CaSe [F-43m], (110) surface
functional: ML-r²SCAN+rVV10
specific surface energy: 0.58 J m⁻²

Y4IrAg3 [R-3m], (10-17) surface
functional: ML-r2SCAN meta-GGA
specific surface energy: 1.11 J m⁻²

PbHg2 [I4/mcm], (111) surface
functional: ML-r²SCAN+rVV10
specific surface energy: 0.50 J m⁻²

SrPdCu [Imma], (011) surface
functional: ML-r2SCAN meta-GGA
specific surface energy: 0.75 J m⁻²

InSn7As2 [P1], (1-10) surface
functional: ML-r²SCAN+rVV10
specific surface energy: 0.65 J m⁻²

tetragonal Heusler Pt2MnGa, (101) surface
functional: ML-r2SCAN meta-GGA
specific surface energy: 1.63 J m⁻²

HfTa2Nb2In12Os2 [Cmmm], (201) surface
functional: ML-r2SCAN meta-GGA
specific surface energy: 1.12 J m⁻²

MgAl2SiP4 [Cm], (131) surface
functional: ML-r2SCAN meta-GGA
specific surface energy: 0.91 J m⁻²

Ge3WN4 [P1], (110) surface
functional: ML-r²SCAN+rVV10
specific surface energy: 0.97 J m⁻²

Mn2SnN2 [P42/mbc], (110) surface
functional: ML-r2SCAN meta-GGA
specific surface energy: 0.67 J m⁻²

HfMo3O6 [P2/m], (201) surface
functional: ML-r2SCAN meta-GGA
specific surface energy: 1.48 J m⁻²

Eu3Al2SiTe4Se4 [P1], (1-11) surface
functional: ML-r²SCAN+rVV10
specific surface energy: 0.53 J m⁻²

MgCoIrGa [F-43m], (110) surface
functional: ML-r2SCAN meta-GGA
specific surface energy: 1.64 J m⁻²

Be2FeAlN4 [P-4m2], (100) surface
functional: ML-r2SCAN meta-GGA
specific surface energy: 1.96 J m⁻²

CeIn3 [Pm-3m], (110) surface
functional: ML-r2SCAN meta-GGA
specific surface energy: 0.96 J m⁻²

Ba3RaI2Cl6 [Fm-3m], (100) surface
functional: ML-r2SCAN meta-GGA
specific surface energy: 0.20 J m⁻²

CsTbO2 [P63/mmc], (0001) surface
functional: ML-r²SCAN+rVV10
specific surface energy: 0.59 J m⁻²

ScPd6Au [P4/mmm], (001) surface
functional: ML-r2SCAN meta-GGA
specific surface energy: 1.49 J m⁻²

Hf2AuAl3 [R-3m], (0001) surface
functional: ML-r2SCAN meta-GGA
specific surface energy: 1.88 J m⁻²

Al8Co [I4/mmm], (101) surface
functional: ML-r2SCAN meta-GGA
specific surface energy: 1.09 J m⁻²

NaLuW2O8 [P2/c], (010) surface
functional: ML-r2SCAN meta-GGA
specific surface energy: 0.42 J m⁻²

Zn7BeTeSe7 [R3m], (0001) surface
functional: ML-r²SCAN+rVV10
specific surface energy: 0.65 J m⁻²

SrNaTiSbO6 [R3], (10-10) surface
functional: ML-r2SCAN meta-GGA
specific surface energy: 1.27 J m⁻²

BaLaGa2Si2 [P-3m1], (10-10) surface
functional: ML-r2SCAN meta-GGA
specific surface energy: 0.97 J m⁻²